# Values estimated by a neural network for materials that may not exist

When Ba3Mg15Te6Pd10 (space group R-3m) is calculated with ML-r2SCAN+rVV10, the cohesive energy (E_coh) is 3.59 eV atom⁻¹. We ran ML-DFT-r2SCAN on AuZn2Ga (space group P21/m) and found that its cohesive energy (E_coh) is 2.40 eV atom⁻¹. When Rh2NbGa (space group P4/mmm) is calculated with ML-DFT-r2SCAN, the cohesive energy (E_coh) is 5.72 eV atom⁻¹. When Zr4Sb3Se (space group R-3m) is calculated with ML-DFT-r2SCAN, the cohesive energy (E_coh) is 5.03 eV atom⁻¹. When Ca12HgTe13 (space group I4/m) is calculated with ML-DFT-r2SCAN, the cohesive energy (E_coh) is 3.89 eV atom⁻¹. We ran ML-DFT-r2SCAN on CoGa4N4 (space group P-3m1) and found that its cohesive energy (E_coh) is 4.23 eV atom⁻¹. When Ge2UO5 (space group P21/c) is calculated with ML-r2SCAN+rVV10, the cohesive energy (E_coh) is 5.90 eV atom⁻¹. We ran ML-r2SCAN+rVV10 on Y6AlBi2 (space group P-62m) and found that its cohesive energy (E_coh) is 4.55 eV atom⁻¹. When Zr3Cu3Si (space group C2/m) is calculated with ML-DFT-r2SCAN, the cohesive energy (E_coh) is 5.16 eV atom⁻¹. We ran ML-r2SCAN+rVV10 on Sr2IrO4 (space group I4/mmm) and found that its cohesive energy (E_coh) is 5.54 eV atom⁻¹. When Si15C19 (space group Cm) is calculated with ML-DFT-r2SCAN, the cohesive energy (E_coh) is 6.39 eV atom⁻¹. We ran ML-DFT-r2SCAN on Pt8Zn2Ga (space group C2/m) and found that its cohesive energy (E_coh) is 5.04 eV atom⁻¹. We ran ML-DFT-r2SCAN on La2Nb2Zr2N (space group I4/mmm) and found that its cohesive energy (E_coh) is 5.74 eV atom⁻¹. We ran ML-r2SCAN+rVV10 on SrPbMgBr6 (space group P-31c) and found that its cohesive energy (E_coh) is 3.44 eV atom⁻¹. When BaMg2Au2Sn2 (space group R-3m) is calculated with ML-DFT-r2SCAN, the cohesive energy (E_coh) is 3.27 eV atom⁻¹. We ran ML-DFT-r2SCAN on Pt5Cu3 (space group P1) and found that its cohesive energy (E_coh) is 5.16 eV atom⁻¹. We ran ML-DFT-r2SCAN on BaMg2Ag2Ga2 (space group R-3m) and found that its cohesive energy (E_coh) is 2.66 eV atom⁻¹. We ran ML-DFT-r2SCAN on Li2AuSc2 (space group I41/amd) and found that its cohesive energy (E_coh) is 3.26 eV atom⁻¹. When Y2Ga8SnPt6 (space group P42/mmc) is calculated with ML-DFT-r2SCAN, the cohesive energy (E_coh) is 4.86 eV atom⁻¹. We ran ML-DFT-r2SCAN on BiHf15O32 (space group P1) and found that its cohesive energy (E_coh) is 7.58 eV atom⁻¹. We ran ML-DFT-r2SCAN on MgCu4As2 (space group P42/mnm) and found that its cohesive energy (E_coh) is 3.42 eV atom⁻¹. When MnTi3Te6S2 (space group C2/m) is calculated with ML-r2SCAN+rVV10, the cohesive energy (E_coh) is 4.15 eV atom⁻¹. We ran ML-DFT-r2SCAN on MgSi(CoO3)2 (space group R-3) and found that its cohesive energy (E_coh) is 5.43 eV atom⁻¹. We ran ML-DFT-r2SCAN on Th3Ru4Pd (space group Pmmm) and found that its cohesive energy (E_coh) is 6.39 eV atom⁻¹.